Properties predicted by machine learning for known or invented materials.

Formula & Symmetry & Case & Method & Ionization energy [eV] \\
\hline
(100) Cd₃Zn₂TeSe₄ surface & #44 & from the bulk band edges & ML-HSE06 & 5.7 \\
NaGa4GeOsO10 & P21/c & (001) surface, from the bulk band edges & ML-HSE06 & 5.1 \\
(001) ordered Cd₀.₄Zn₀.₆Se surface & #119 & from the bulk band edges & ML-r2SCAN+rVV10 & 5.6 \\
(101) KRbLaTaO₅ surface & #129 & from the bulk band edges & ML-r²SCAN & 4.2 \\